According to ML-r²SCAN+rVV10, Ca₄GaSe₂O (space group P2/m) has a compression modulus of 53 GPa. At the ML-r²SCAN+rVV10 level, Nb₂SeBr₃ (space group C2/m) shows a compression modulus of 32.7 GPa.